Machine-learning estimates for known or invented materials.

ML-r2SCAN+rVV10 run on orthorhombic Yb2Co3O (#63) finished: average interband dielectric loss factor ε″ over the 800–2500 nm band = 30.5
ML-r²SCAN run on monoclinic AlCuP2S6 (#14) finished: electron effective mass along c = 1.35 m_0
ML-r²SCAN run on Rh5Zn (C2/m) finished: smallest principal value of unscreened ħω_p = 4.45 eV
ML-r2SCAN+rVV10 run on Ti0.43W0.28Si0.16Nb0.13O2.345 glass (remark: a learned potential made the glass) finished: average cation CN = 5.03
ML-r2SCAN with spin–orbit coupling run on triclinic Hg3Te3SO12 (#2) finished: r²SCAN bandgap including SOC = 2.78 eV
ML-HSE06 with spin–orbit coupling run on interface of AlP0.25As0.75 with Al0.625Ga0.375P0.75Sb0.25 on a (001) GaAs substrate finished: predicted band gap E_g of AlAs0.75P0.25 = 1.96 eV
ML-r2SCAN+rVV10 run on Pm-3m BaSnO3(110) on P21/c Bi2O3(10-1) finished: interface dipole potential step ΔV = 0.43 eV
ML-r²SCAN run on tetragonal AgRhBa2N (#123) finished: hyperbolic bandwidth = 0.132 eV